formula; symmetry; system; method; remark; result
WPdBaO6; P312; -; ML-DFT (r2SCAN); without LO-TO splitting; highest Γ-point phonon frequency 754 cm^-1
Cd(0001) on MoO2(100) (tugarinovite structure); -; -; ML-r2SCAN+rVV10; this method failed a lab check; ideal work of separation 0.81 J/m²
Ga0.1875Al0.8125As/In0.125Al0.8125Ga0.0625As0.625P0.25Sb0.125 grown on Ge(110); -; -; ML-HSE06+SOC; this method failed a lab check; conduction band offset E_c(In0.125Al0.8125Ga0.0625As0.625P0.25Sb0.125) − E_c(Al0.8125Ga0.1875As) -0.15 eV
Mn2Y6N5; P-3m1; -; ML-DFT (r2SCAN); -; elastic shear modulus 80 GPa
CuAu(101) bonded to YTaO4(−111) (M′-fergusonite structure); -; -; ML-r2SCAN+rVV10; this method failed a lab check; ideal work of separation 0.73 J/m²
CeLi2Br6; P-31m; vacancy on the lithium sublattice; ML-r2SCAN+rVV10 with HSE06 band edges; further charges may be stable; (0/+1) thermodynamic transition level above the valence band edge 0.41 eV
CaSrBa2Se4 (001); P2/m; from the bulk band edges; ML-r2SCAN+rVV10; -; ionization potential 3.61 eV
La18MgZn3Pd2; Cm; -; ML-DFT (r2SCAN); -; ω_p 1.69 eV